CoTiTeO6 (P-31c, trigonal) | ML-r2SCAN+U and HSE06 | static dielectric constant 16
SrSc2Al2CuO8 (Imm2, orthorhombic) | ML-r2SCAN meta-GGA | static dielectric constant 18
ErInO3 (R3c, rhombohedral) | ML-r2SCAN meta-GGA | static dielectric constant 14
RbSbClF3 (Pbca, orthorhombic) | ML-r2SCAN meta-GGA | static dielectric constant 9